# Machine-learning estimates for materials that may not exist

ZrS [P-6m2], (0001) surface by ML-RPBE => E_ad of H using RPBE -0.94 eV
barium vanadium oxide (Ba2VO4) [#139] by ML-r²SCAN+U => predicted VBM–CBM gap 0.94 eV